Surrogate-model predictions

monoclinic MnPS$_3$ (001)/6H SiC (0001)A interface
functional: ML-predicted r2SCAN+rVV10
work of separation: 1.27 J/m^2

tetragonal BaNb$_4$O$_6$ (100)/TaN (10$\bar{1}$0) (P$\bar{6}$m2) interface
functional: ML-predicted r2SCAN+rVV10
work of separation: 3.64 J/m^2

cubic LaSn$_3$ (110)/hexagonal Ru (10$\bar{1}$1) interface
functional: ML-predicted r2SCAN+rVV10
work of separation: 3.32 J/m^2

tetragonal NbAs (001)/α-Ti$_2$Se (010) interface
functional: ML-predicted r2SCAN+rVV10
work of separation: 3.91 J/m^2